V24GaGePd6 (R-3m) by ML-DFT (r2SCAN) → estimated band gap 0.00 eV